## Ba3Si2As4 (C2/c, monoclinic), P at the As position (P_As), at the defect's most favorable μ limit
ML-r²SCAN+rVV10 with HSE06 band edges results
remark: further charges may be stable
formation energy with the Fermi level at midgap: 0.12 eV

## ZnIn2Se2S2 (P1, triclinic), N at the S position (N_S), at the defect's most favorable μ limit
ML-r²SCAN+rVV10 with HSE06 band edges results
remark: further charges may be stable
formation energy with the Fermi level at midgap: 2.95 eV

## SiO2 (P3_221, trigonal), Sb at the Si position (Sb_Si), at the defect's most favorable μ limit
ML-r²SCAN with HSE06 band edges results
remark: further charges may be stable
formation energy with the Fermi level at midgap: 2.22 eV

## Li2Ni(CO3)2 (Pbam, orthorhombic), I at the O position (I_O), at the defect's most favorable μ limit
ML-r²SCAN with HSE06 band edges results
remark: further charges may be stable
formation energy with the Fermi level at midgap: 4.16 eV

## Bi2(SeO3)3 (P21/c), Sn on Bi's site, in the growth that favours it most
ML-r²SCAN with HSE06 band edges results
remark: further charges may be stable
formation energy with the Fermi level at midgap: 1.53 eV

## In4As3P (Pmm2, orthorhombic), Cd interstitial (Cd_i)
an ML model of the study of a defect (r²SCAN+rVV10, against HSE06's band edges) results
remark: further charges may be stable
E_f(defect) at E_F = (E_V + E_C)/2 for the most favorable chemical potentials: 1.46 eV

## K8HI4Br3 (R-3m), interstitial Na
an ML model of the study of a defect (r²SCAN+rVV10, against HSE06's band edges) results
remark: further charges may be stable
E_f(defect) at E_F = (E_V + E_C)/2 for the most favorable chemical potentials: 0.02 eV

## SnSrO3 (C2221), Cl on O's site, in the growth that favours it most
ML-r²SCAN with HSE06 band edges results
remark: further charges may be stable
formation energy with the Fermi level at midgap: 1.20 eV

## RbKSe (Pnma, orthorhombic), Ba at the K position (Ba_K), at the defect's most favorable μ limit
ML-r²SCAN+rVV10 with HSE06 band edges results
remark: further charges may be stable
formation energy with the Fermi level at midgap: -0.42 eV

## In3AlSb4 (I-42m, tetragonal), Mg at the Al position (Mg_Al), at the defect's most favorable μ limit
ML-r²SCAN+rVV10 with HSE06 band edges results
remark: further charges may be stable
formation energy with the Fermi level at midgap: 0.28 eV

## SbO(AsO4) (P2_12_12_1, orthorhombic), F at the O position (F_O), at the defect's most favorable μ limit
ML-r²SCAN with HSE06 band edges results
remark: further charges may be stable
formation energy with the Fermi level at midgap: -0.22 eV

## SrMg6Zn2O9 (P-1), Zn on Mg's site, in the growth that favours it most
ML-r²SCAN with HSE06 band edges results
remark: further charges may be stable
formation energy with the Fermi level at midgap: 0.10 eV

## LaBiZnO4 (Pc, monoclinic), Bi self-interstitial (Bi_i), at the defect's most favorable μ limit
ML-r²SCAN with HSE06 band edges results
remark: further charges may be stable
formation energy with the Fermi level at midgap: 3.09 eV

## BiSbO4 (C2/c), Fe on Sb's site, in the growth that favours it most
ML-r²SCAN with HSE06 band edges results
remark: further charges may be stable
formation energy with the Fermi level at midgap: 1.53 eV

## Tl4TiSe4 (P2_1/c, monoclinic), Tl-on-Se antisite defect (Tl_Se), at the defect's most favorable μ limit
ML-r²SCAN+rVV10 with HSE06 band edges results
remark: further charges may be stable
formation energy with the Fermi level at midgap: 1.63 eV

## MnPb7O8 (Cm), O vacancy
an ML model of the study of a defect (r²SCAN, against HSE06's band edges) results
remark: further charges may be stable
E_f(defect) at E_F = (E_V + E_C)/2 for the most favorable chemical potentials: 0.56 eV